{"formula": "La7Y16ScBi8O48", "sg": "Cmmm", "xc": "ML-DD-RSH-CAM with spin-orbit coupling", "estimated band gap Eg [eV]": 3.78}
{"formula": "RbGaAsH", "sg": "No. 156", "xc": "ML-DFT-HSE06", "estimated band gap Eg [eV]": 1.70}
{"formula": "Al3CdCu7B3Se14", "sg": "No. 72", "xc": "ML-GW (G0W0@r2SCAN)", "estimated band gap Eg [eV]": 0.33}
{"formula": "Na3Li3Ac8Sc2O18", "sg": "No. 1", "xc": "ML-DFT-HSE06", "estimated band gap Eg [eV]": 4.61}